| compound | space group | case | method | remark | result |
|---|---|---|---|---|---|
| SrMn(ZrO3)2 | P6_3/m | - | ML-HSE06, on the structure from r2SCAN+U | - | high-frequency dielectric constant ε_∞ 3.88 |
| 1L ZrS3 contacted by Nb2CS2 | - | - | ML-r2SCAN+rVV10 | - | ideal work of separation (unrelaxed) 0.29 J/m2 |
| a-SiO2/a-HfO2 heterostructure with a ternary oxide interlayer of 75 cation% Lu and 25 cation% Tc | - | - | ML-DFT (r2SCAN) | a learned potential made the glass; this method failed a lab check; the HfO2 is largely crystalline | ΔVt -0.218 V |
| a-Si0.92La0.08O1.52N0.29 | - | - | ML-DFT (r2SCAN) | a learned potential made the glass | formation energy per atom (ΔE_f) -2.62 eV per atom |
| amorphous In11Sb8As5S76 | - | - | ML-r2SCAN+rVV10 | a learned potential made the glass | Young's modulus 19.2 GPa |
| Ir2InB2 (iridium indium boride) | I4/mmm | (001) face | ML-DFT (r2SCAN) | - | E_surf 0.94 J/m2 |
| In0.1875Ga0.8125As–Ge heterointerface, coherently strained to (001)-oriented AlAs | - | - | ML-HSE06 + SOC | this method failed a lab check | VBM of In0.1875Ga0.8125As relative to Ge -0.50 eV |
| Zn0.5Cd0.5Se/AlAs0.9375P0.0625 on Al0.0625Ga0.9375As(001) | - | - | ML-HSE06 + SOC | this method failed a lab check | VBM of Zn0.5Cd0.5Se relative to AlAs0.9375P0.0625 -0.28 eV |
| Tm-Y compound TmY | R3m | - | ML-DFT (r2SCAN) | 4f levels left out | estimated band gap 0.00 eV |
| HfMo2O8 | C2/c | Mo on Hf's site, in the growth that favours it most | ML-r2SCAN with HSE06 band edges | further charges may be stable | E_form (E_F at midgap) 1.02 eV |
| Hf-Ta-Cu-Au compound Hf2TaCu3Au3 | Pm | - | ML-DFT (r2SCAN) | - | bulk elastic modulus 171 GPa |
| Ac3CoO6 (actinium cobalt oxide) | R-3c | - | ML-DFT (r2SCAN) | - | static dielectric constant ε_0 22.5 |
| KTa0.25Sb0.75O3/SrSnO3 on SrZrO3(001) | - | - | an ML model of a dielectric-dependent hybrid + SOC | this method failed a lab check | VBM of KTa0.25Sb0.75O3 relative to SrSnO3 0.35 eV |
| GaAs(110)/ZnSnAs2(110) interface | - | - | ML-r2SCAN+rVV10 | this method failed a lab check | work of separation 1.63 J/m2 |
| KGa2VO6 (potassium gallium vanadium oxide) | C2/c | neutral vacancy on the vanadium sublattice (v_V), V-rich limit | ML-r2SCAN+rVV10 | - | formation enthalpy 12.46 eV |
| magnesium difluoride | P4_2/mnm | interstitial copper (Cu_i) | ML-r2SCAN with HSE06 band edges | further charges may be stable | E(0/−) - E_VBM 8.28 eV |